A fitted model's guesses

Q: What does ML-r2SCAN+rVV10 with HSE06 band edges give for the Pb(100)–monolayer Sb₂Te₃ interface (remark: this method failed a lab check)?
A: The electron barrier is -0.22 eV.

Q: What does ML-r2SCAN give for amorphous SiO2/HfO2 with an oxide layer of 75% Ga and 25% Be (remark: a learned potential made the glass; this method failed a lab check; the HfO2 is largely crystalline)?
A: The threshold shift is 0.131 V.

Task: estimate the ML-r2SCAN result for ZrIr₃Al₂(10-10) surface (space group P6/mmm).
Answer: work function 4.33 eV

Q: What does ML-r2SCAN give for the (010) surface of AcInO3 (space group Pmn21)?
A: The ionization potential is 5.71 eV.

Task: estimate the ML-RPBE result for Ga₂SiN₃(021) surface (space group Cm).
Answer: adsorption energy of O by RPBE 0.86 eV

Task: estimate the ML-HSE06 result for V₂HfN (space group P6₃/mmc).
Answer: predicted band gap 0.00 eV

Task: estimate the ML-HSE06 result for BaMg₂Sb₂(0001) surface (space group P-3m1) (from the bulk band edges).
Answer: ionization potential 4.19 eV

Task: estimate the ML-r2SCAN+rVV10 result for Sr₄SbNPo (space group Cmcm).
Answer: hole mass 0.54 m_e

Q: What does ML-r2SCAN+rVV10 with HSE06 band edges give for cubic ZrOS(100) on top of cubic Si(110), coincidence cell 3?
A: The valence offset (film less substrate) is -2.17 eV.

Q: What does ML-r2SCAN give for YAlOSe₂ (space group Pca2₁) (remark: without LO-TO splitting)?
A: The highest zone-center phonon is 656 cm-1.

Task: estimate the ML-r2SCAN+rVV10 result for ordered Cs₁.₈Rb₁.₂CClO₃ (space group C2/m).
Answer: bulk modulus 25.0 GPa

Task: estimate the ML-r2SCAN+rVV10 result for a neutral Cl-site vacancy in LiInPaCl₆ (space group P-31c) (Cl-rich chemical potentials).
Answer: formation energy 3.88 eV

Task: estimate the ML-r2SCAN result for MgTiNb₂O₈ (space group P2) (at a temperature of 300 K).
Answer: isotopically pure lattice thermal conductivity 5.2 W/(m K)

Task: estimate the ML-PBEsol result for ordered Y₃Mg₀.₅Zn₂.₅Cu₂ (space group F222).
Answer: formation energy -0.28 eV/atom

Q: What does ML-r2SCAN+rVV10 give for a film of Ca(111) on Ta-terminated Ta₂N(0001) (remark: this method failed a lab check)?
A: The work of separation is 2.43 J/m².

Task: estimate the ML-r2SCAN+rVV10 result for C₁₆H₈LiClF₃NO (space group P-1).
Answer: hole mass 9.0 m_e